A fitted model's guesses for known or invented materials (not calculations):

ML-r²SCAN shifted to the HSE06 gap run on Sc2Ti5O13 (Cmcm) finished: estimated energy difference ΔE (absorption onset minus band gap) = 0.239 eV
ML-r²SCAN+U shifted to the HSE06 gap run on NiSbO(PO4) (C2/c) finished: estimated energy difference ΔE (absorption onset minus band gap) = 0.148 eV
ML-r²SCAN shifted to the HSE06 gap run on Li2BaZrF8 (I-4) finished: estimated energy difference ΔE (absorption onset minus band gap) = 0.049 eV
ML-r²SCAN shifted to the HSE06 gap run on RbTlZnF6 (P-31c) finished: estimated energy difference ΔE (absorption onset minus band gap) = 0.642 eV
ML-r²SCAN+rVV10 shifted to the HSE06 gap run on W2Se3S (P-6m2) finished: estimated energy difference ΔE (absorption onset minus band gap) = 0.847 eV
ML-r²SCAN shifted to the HSE06 gap run on TlBiO2 (C2/c) finished: estimated energy difference ΔE (absorption onset minus band gap) = 0.750 eV
ML-r²SCAN shifted to the HSE06 gap run on Y4O4Se3 (Amm2) finished: estimated energy difference ΔE (absorption onset minus band gap) = 0.258 eV
ML-r²SCAN shifted to the HSE06 gap run on BaAl2ZrN4 (Cmcm) finished: estimated energy difference ΔE (absorption onset minus band gap) = 0.595 eV
ML-r²SCAN+rVV10 shifted to the HSE06 gap run on CsRb3Ac4Ti4Te12Se4 (P1) finished: estimated energy difference ΔE (absorption onset minus band gap) = 0.159 eV
ML-r²SCAN shifted to the HSE06 gap run on Ca2(TeO3)(TeO4) (P21) finished: estimated energy difference ΔE (absorption onset minus band gap) = 0.196 eV
ML-r²SCAN+rVV10 shifted to the HSE06 gap run on C7H4CuN4O3 (P-1) finished: estimated energy difference ΔE (absorption onset minus band gap) = 0.101 eV
ML-r²SCAN shifted to the HSE06 gap run on Li2SnSe3 (C2/m) finished: estimated energy difference ΔE (absorption onset minus band gap) = 0.418 eV
ML-r²SCAN shifted to the HSE06 gap run on Ca2FeAs2 (Ibam) finished: estimated energy difference ΔE (absorption onset minus band gap) = 0.156 eV
ML-r²SCAN+rVV10 shifted to the HSE06 gap run on C6H6NaNO2 (P21/c) finished: estimated energy difference ΔE (absorption onset minus band gap) = 0.062 eV
ML-r²SCAN+U shifted to the HSE06 gap run on Bi2MgCoO6 (R3) finished: estimated energy difference ΔE (absorption onset minus band gap) = 0.119 eV
ML-r²SCAN shifted to the HSE06 gap + SOC run on Ac3Pa2N5Se2 (I4/mmm) finished: estimated energy difference ΔE (absorption onset minus band gap) = 0.559 eV
ML-r²SCAN shifted to the HSE06 gap + SOC run on Rb4I3Cl (Cmmm) finished: estimated energy difference ΔE (absorption onset minus band gap) = 0.082 eV
ML-r²SCAN+rVV10 shifted to the HSE06 gap run on Cs4RbK3Br8 (R-3m) finished: estimated energy difference ΔE (absorption onset minus band gap) = 0.043 eV
ML-r²SCAN shifted to the HSE06 gap run on ordered Zn0.2Cd0.8O (Cmc21) finished: estimated energy difference ΔE (absorption onset minus band gap) = 0.016 eV
ML-r²SCAN+rVV10 shifted to the HSE06 gap run on O42H24Co4 (P-1) finished: estimated energy difference ΔE (absorption onset minus band gap) = 0.058 eV
ML-r²SCAN shifted to the HSE06 gap run on TaV2O7F (Cmmm) finished: estimated energy difference ΔE (absorption onset minus band gap) = 0.427 eV
ML-r²SCAN shifted to the HSE06 gap + SOC run on K3Y2BiS6 (C2/m) finished: estimated energy difference ΔE (absorption onset minus band gap) = 0.154 eV
ML-r²SCAN+rVV10 shifted to the HSE06 gap run on Gd2H5Cu2N5O5Te (P21/c) finished: estimated energy difference ΔE (absorption onset minus band gap) = 0.088 eV
ML-r²SCAN+U+rVV10 shifted to the HSE06 gap run on V3CoH8C4O8 (Immm) finished: estimated energy difference ΔE (absorption onset minus band gap) = 0.078 eV
ML-r²SCAN+U shifted to the HSE06 gap run on Ag3Gd2VO6 (P-1) finished: estimated energy difference ΔE (absorption onset minus band gap) = 0.466 eV
ML-r²SCAN+rVV10 shifted to the HSE06 gap run on C10H10O4S2 (P-1) finished: estimated energy difference ΔE (absorption onset minus band gap) = 0.129 eV
ML-r²SCAN+rVV10 shifted to the HSE06 gap run on P2O3 (P42/n) finished: estimated energy difference ΔE (absorption onset minus band gap) = 0.148 eV
ML-r²SCAN+rVV10 shifted to the HSE06 gap run on Rb2CaSn2S4 (C2/m) finished: estimated energy difference ΔE (absorption onset minus band gap) = 0.092 eV
ML-r²SCAN shifted to the HSE06 gap run on BaYAlTiO6 (Cm) finished: estimated energy difference ΔE (absorption onset minus band gap) = 0.303 eV
ML-r²SCAN+rVV10 shifted to the HSE06 gap run on ordered Ca3As1.5P0.5 (P21/c) finished: estimated energy difference ΔE (absorption onset minus band gap) = 0.212 eV
ML-r²SCAN shifted to the HSE06 gap run on Sb6FeO12 (P-4m2) finished: estimated energy difference ΔE (absorption onset minus band gap) = 0.473 eV
ML-r²SCAN+rVV10 shifted to the HSE06 gap run on KNdAl2Cl8 (R-3) (remark: 4f levels left out) finished: estimated energy difference ΔE (absorption onset minus band gap) = 0.061 eV